Compound, Space group, Case, Theory, Remark, Result
1L-GeS supported on 1T-TaS2, -, -, ML-r²SCAN+rVV10, -, unrelaxed work of separation W_sep 0.3 J m⁻²
"interface of β-(Al0.625Ga0.375)2O3 with β-Al0.75In0.25GaO3, coherently strained to (001)-oriented β-Ga2O3", -, -, an ML model of a dielectric-dependent hybrid + spin-orbit coupling, this method failed a lab check, conduction band offset ΔEc (positive if lower in the first layer) -0.7 eV
IGa2, "P6222, No. 180", -, ML-r²SCAN, -, direction-averaged coefficient of linear thermal expansion (CLTE) at room temperature 26 ppm/K
double-layer ZrTiTe4, -, -, ML-r²SCAN+rVV10, this method failed a lab check, separation energy per unit area 0.34 J m⁻²
I4/mcm AgAuF4 (112)/I41/amd BaCu2O2 (112) junction, -, -, ML-r²SCAN+rVV10 with HSE06 band edges, -, valence band offset ΔEv (positive if lower in the substrate) -1.0 eV
K2BrF, "P4/nmm, No. 129", -, ML-r²SCAN+rVV10, -, formation energy from the elements -2.5 eV atom⁻¹
film of Fm-3m TiN (100) on Pmc21 InGaN2 (010) [wurtzite (10-10)], -, -, ML-r²SCAN+rVV10, this method failed a lab check, work of separation per unit area 1.6 J m⁻²
Nb7VLi8O24, "R3, No. 146", "interstitial Li diffusion, ion charge: 1, path: the easiest", ML-r²SCAN on a learned potential's paths, -, migration energy 0.8 eV
Hf2Pd/c-BN (001) Schottky contact, -, -, ML-r²SCAN, -, interface energy per unit area 2.3 J m⁻²
VPt2/AlGaN2 (0001) Schottky contact, -, -, ML-r²SCAN with HSE06 band edges, this method failed a lab check, barrier height ΦBn 2.1 eV
Sr5Si2N6, "Cm, No. 8", Si antisite on the N site (Si_N), ML-HSE06, further charges may be stable, (0/-1) CTL above the VBM 1.6 eV
Ru2GeAs, P4/mmm, -, ML-r²SCAN, -, plasma frequency 6.0 eV